Surrogate-model predictions

{"formula": "monoclinic HfO2", "sg": "P21/c", "case": "interstitial F atom in the first coordination shell of the Ni_i defect", "xc": "ML-estimated HSE06", "binding energy with pair and constituents neutral [eV]": 2.64}